Properties predicted by machine learning for possibly hypothetical materials (not calculations).

Ba3Al2P4 (Pnma) by ML-r²SCAN+rVV10 -> valence-band hole effective mass 1.3 m₀
B1 In1 Na2 O4 (I-4) by ML-r2SCAN -> valence-band hole effective mass 5 m₀
KSeO3F (P-3m1) by ML-r2SCAN -> valence-band hole effective mass 7 m₀
Cs2PdPo2 (Immm) by ML-r²SCAN+rVV10 -> valence-band hole effective mass 0.7 m₀
Br10 Ru2 Sc3 Tl1 (P2_12_12_1) by ML-r²SCAN+rVV10 -> valence-band hole effective mass 13 m₀
Au1 In1 O4 Zn2 (P1) by ML-r2SCAN -> valence-band hole effective mass 1.3 m₀
Cr3 F23 O2 Ru3 (Pnma) by ML-r2SCAN -> valence-band hole effective mass 26 m₀
Cs1 F5 O1 Rb2 Ti1 (Pm) by ML-r2SCAN -> valence-band hole effective mass 17 m₀